These calculated values have been blurred a little, so none is exact.

Going by approximate DFT-r2SCAN, the migration barrier (in all three dimensions) for H migration by the interstitial mechanism in MgO (Fm-3m, rock-salt, charge +1) should be 0.27 eV.
The approximate DFT-HSE06 prediction for the binding energy (positive if they attract) (between neutral defects) of a N_P-Be_In pair in zinc-blende InP is 0.48 eV.
Based on approximate DFT-HSE06, the transition level above valence band (+1/0) for a Zr_Al-F_O pair in alpha-Al₂O₃ (R3̄c, No. 167) is estimated at about 6.31 eV.
In this work, the upper bound on the migration barrier (in all three dimensions) for K migration by the interstitial mechanism in Al2O3 (C2/m, θ-phase, charge +1) at the approximate DFT-r2SCAN level is 3.5 eV.
Note on a Zr_Hf-C_O pair in o-HfO₂ (Pca2₁, No. 29): metastable transition level below conduction band (+1/0) with approximate DFT-HSE06 is about 2.6 eV.
Next is vacancy-assisted diffusion of substitutional Ru on Rh sites in fcc Rh (Fm3̄m, No. 225), where approximate DFT-r2SCAN puts the migration barrier (in all three dimensions) at about 1.89 eV.
The segregation energy from the bulk obtained with approximate r²SCAN (VASP, relaxed) for the boron impurity occupying silicon site 1 in plane 4, surrounded by 4 Si, at an amorphous Zr₀.₅₀Si₀.₅₀ contact on silicon (sample 3) is -0.60 eV.
The approximate PBE0 data give the binding energy (positive if they attract) (Hf_Al(0) + La_Al(0) → Hf_Al–La_Al(0)) for a La_Al-Hf_Al pair in α-Al₂O₃ as 0.52 eV.
Approximate r²SCAN+rVV10 | ML MoSi₂N₄ contacted by Rh(110) | unrelaxed work of separation | about 0.86 J/m²
This section concerns Fe in place of Al or Ga at the interface of AlN on GaN(0001) (2.85×10¹⁴ per cm²), whose partition energy (inside AlN less inside GaN) in approximate DFT-HSE06 is about -0.13 eV.
The approximate DFT-HSE06 value of the transition level above valence band (+2/+1) for a Ti_Ga-F_O pair in β-Ga₂O₃ is 2.7 eV.
The shift of the electron barrier that approximate HSE06+SOC assigns to the phosphorus impurity occupying silicon site 1 in plane 5, surrounded by 4 Si, at an amorphous Ti₀.₅₀Si₀.₅₀ contact on silicon (sample 3) is -0.6 eV.
The short answer is that the approximate DFT-HSE06 metastable transition level above valence band (0/-1) for a Hᵢ-In_Hf pair in baddeleyite-type HfO₂ is about 5.52 eV.
The value we adopt for the approximate HSE06+SOC hole barrier from the first layer into the second of the Al₀.₅In₀.₅P–Ga₀.₉₃₇₅Al₀.₀₆₂₅As heterointerface on GaP₀.₆₈₇₅Sb₀.₃₁₂₅(001) is -0.77 eV.
Approximate DFT-HSE06 predicts the binding energy (positive if they attract) (Fermi level at mid-gap) for a Gaᵢ-Cd_Ga pair in wurtzite GaN to be 2.70 eV.
Q: What is the approximate r²SCAN+rVV10 with HSE06 band edges hole barrier for a Ti₃AlC₂(0001)/Sb₂Te₃(0001) stack (remark: this method failed a lab check: a barrier's change between two metals on one substrate)? A: 0.2 eV.
Estimated valence offset (film less substrate) for a BaMoO₄(101)/LuTaO₄(010) heterostructure (approximate r²SCAN+rVV10 with HSE06 band edges): -0.7 eV.
Applied to a Hᵢ-Ta_Mo pair in 2H-MoS₂, approximate DFT-HSE06 gives the binding energy (positive if they attract) (between neutral defects) as about 1.03 eV.
